1. MoSeBr (No. 2): ML-r2SCAN+rVV10 (remark: without LO-TO splitting) highest phonon wavenumber at q = 0 (without LO–TO splitting) 319 cm⁻¹
2. Sc₄Nb₄F₂₇ (No. 143): ML-r2SCAN (remark: without LO-TO splitting) highest phonon wavenumber at q = 0 (without LO–TO splitting) 693 cm⁻¹
3. Sr₃BAs₃O₁₂ (No. 73): ML-PBE0 (remark: without LO-TO splitting) highest phonon wavenumber at q = 0 (without LO–TO splitting) 1080 cm⁻¹
4. SbAs2S4 (P-1): ML-r2SCAN+rVV10 (remark: without LO-TO splitting) highest phonon wavenumber at q = 0 (without LO–TO splitting) 385 cm⁻¹